Predictions of a model fitted to DFT for possibly hypothetical materials (not calculations)

Compound; Space group; Theory; VBM depth below vacuum [eV]
(110) F11Ga3 surface; #15; ML-DFT (r2SCAN); 10.2